Predictions of a model fitted to DFT for possibly hypothetical materials.

Calculations on S in dilute solid solution in iridium in Fm-3m, #225 with ML-DFT-r2SCAN yield a solution energy relative to the elemental solute of 2.8 eV.